These calculated values have been blurred a little, so none is exact

polar orthorhombic HfO2, N_O-Ta_Hf pair by approximate HSE06 → (+2/+1) level measured from the valence band maximum 1.71 eV
α-quartz SiO2, complex of the Hf-on-Si substitution and one Ga atom in place of a host Si atom at nearest-neighbour separation by approximate HSE06 (remark: Ga_Si–Hf_Si(0) has rearranged away from the named sites; Ga_Si–Hf_Si(-1) is lower with its parts further apart) → energy of the 0/-1 transition above the valence band top 1.4 eV